Approximate values from a learned model for materials that may not exist (not calculations)

[ML-r2SCAN] Sn₃Mg on top of a-HfO₂ (remark: a learned potential made the glass; this method failed a lab check): eWF = 3.62 eV
[ML-r2SCAN] Bi₃Ta on top of a-Al₂O₃, interfacial oxygen 4.5 nm⁻² (remark: a learned potential made the glass; this method failed a lab check): eWF = 4.73 eV
[ML-r2SCAN] Ru3Sr on amorphous Al2O3 (remark: a learned potential made the glass; this method failed a lab check): eWF = 3.31 eV
[ML-r2SCAN] crystalline RuLa on top of a-Al₂O₃, interfacial oxygen 4.5 nm⁻² (remark: a learned potential made the glass; this method failed a lab check): eWF = 3.12 eV